CaVIn4 (Cmcm), In and V on each other's sites, charge: 0 / ML-DFT-r2SCAN / ΔE for site exchange of a nearby atom pair: 1.17 eV
amorphous P2O5 on Ga2AsP / ML-r2SCAN with hybrid band edges (remark: a learned potential made the glass; this method failed a lab check) / ΔE$_c$ (barrier for electrons): 3.59 eV
Zr2CoCuSn2 (I-42d) / ML-DFT-r2SCAN / average linear thermal expansion coefficient at room temperature: 8.4 10⁻⁶/K
Ce$_3$Pa$_3$TlHO$_{16}$ (I-42d) / ML-DFT-r2SCAN / electronic dielectric permittivity ε$_{el}$ (r2SCAN meta-GGA): 6.18
GaN–Al$_{0.6}$Ho$_{0.4}$S$_{1.5}$ interface / ML-r2SCAN with hybrid band edges (remark: a learned potential made the glass; this method failed a lab check; 4f levels left out) / ΔE$_c$ (barrier for electrons): 1.59 eV
amorphous Si$_{0.58}$Ta$_{0.36}$Mg$_{0.06}$O$_x$ / ML-DFT-r2SCAN (remark: a learned potential made the glass) / predicted band gap E$_g$ including band-tail states: 3.87 eV
Mg$_{13}$In$_4$Rh$_{12}$ (I-43m), (1 0 0) surface / ML-DFT-r2SCAN / work function Φ: 3.90 eV
K$_2$Li$_2$ThS$_4$ (I4/m) / ML-DFT-r2SCAN / effective mass of electrons: 1.21 mₑ
In0.375Ga0.625As0.75P0.25/In0.5Al0.375Ga0.125P on GaAs(001) / ML-HSE06 with spin–orbit coupling (remark: this method failed a lab check) / conduction band offset ΔE$_c$ (positive if lower in the first layer): 0.40 eV
amorphous Si$_{0.59}$Ge$_{0.29}$Ba$_{0.12}$O$_x$ / ML-r2SCAN with HSE06's shift (remark: a learned potential made the glass; this method failed a lab check) / predicted Tauc bandgap E$_g$: 5.58 eV
ScNi$_4$La (F-43m), $\mathrm{V_{Ni}}$ migration, path: the easiest / ML-r2SCAN on a learned potential's paths / migration barrier: 0.99 eV
Pnma NiGe(011) on R-3c PrAlO3(01-12) / ML-r2SCAN+rVV10 with HSE06 band edges (remark: this method failed a lab check; 4f levels left out) / n-type barrier height: 2.41 eV